crystal, theory, remark, rigid work of separation [J/m^2]
crystalline HfLu on amorphous ZrO2, ML-r2SCAN, a learned potential made the glass, 5.09
crystalline Hf3WC4 on amorphous HfO2, ML-r2SCAN, a learned potential made the glass, 2.05
crystalline Zr3Hf on amorphous Al2O3 with 7 O/nm² between them, ML-r2SCAN, a learned potential made the glass, 2.36
"interface between largely disordered MnGa and a-ZrO2, with 4.5 interfacial O atoms per nm²", ML-r2SCAN, a learned potential made the glass, 2.43
crystalline Pt3Hf on amorphous Al2O3, ML-r2SCAN, a learned potential made the glass, 2.54
interface between Pt3Y and a-SiO2, ML-r2SCAN, a learned potential made the glass, 1.16
interface between CaRh and a-SiO2, ML-r2SCAN, a learned potential made the glass, 1.94
"interface between largely disordered CdHf and a-HfO2, with 4.5 interfacial O atoms per nm²", ML-r2SCAN, a learned potential made the glass, 3.74
Sc3Ba on amorphous ZrO2, ML-r2SCAN, a learned potential made the glass, 3.83
interface between VNb and a-HfO2, ML-r2SCAN, a learned potential made the glass, 3.34
"interface between Ni3Mo and a-ZrO2, with 2 interfacial O atoms per nm²", ML-r2SCAN, a learned potential made the glass, 2.66
"interface between crystalline TiWN2 and a-HfO2, with 7 interfacial O atoms per nm²", ML-r2SCAN, a learned potential made the glass, 4.45
interface between AlSn and a-HfO2, ML-r2SCAN, a learned potential made the glass, 1.55
interface between crystalline NiW and a-ZrO2, ML-r2SCAN, a learned potential made the glass, 3.09
interface between crystalline CrMo and a-ZrO2, ML-r2SCAN, a learned potential made the glass, 2.95
"interface between crystalline MoVC2 and a-HfO2, with 4.5 interfacial O atoms per nm²", ML-r2SCAN, a learned potential made the glass, 2.83
interface between crystalline Ta3TiC4 and a-ZrO2, ML-r2SCAN, a learned potential made the glass, 1.99
"interface between Al3Mn and a-Al2O3, with 2 interfacial O atoms per nm²", ML-r2SCAN, a learned potential made the glass, 1.78
"interface between Mo3Ga and a-Al2O3, with 2 interfacial O atoms per nm²", ML-r2SCAN, a learned potential made the glass, 1.78
interface between crystalline ScZrN2 and a-ZrO2, ML-r2SCAN, a learned potential made the glass, 2.40
interface between crystalline WYN2 and a-HfO2, ML-r2SCAN, a learned potential made the glass, 2.32
Au3Si on amorphous HfO2, ML-r2SCAN, a learned potential made the glass, 1.36
"interface between crystalline Nb3RuN4 and a-Al2O3, with 7 interfacial O atoms per nm²", ML-r2SCAN, a learned potential made the glass, 3.22
crystalline Hf3NbC4 on amorphous Al2O3 with 2 O/nm² between them, ML-r2SCAN, a learned potential made the glass, 3.00